Estimated by a model fitted to DFT

We ran ML-estimated r2SCAN+rVV10 on a cubic BaNbO3(100)/orthorhombic RuB2(110) stack and found that its work of separation (WoS) is 2.1 J/m^2.
When a rhombohedral PdCoO2(01-15)/rutile RuO2(101) stack is calculated with ML-estimated r2SCAN+rVV10, the work of separation (WoS) is 1.8 J/m^2.